Output of a DFT surrogate for materials that may not exist

ML-DFT-r2SCAN run on Nd2OsO5 (Cmc21), (110) surface (remark: 4f levels left out) finished: IP = 3.42 eV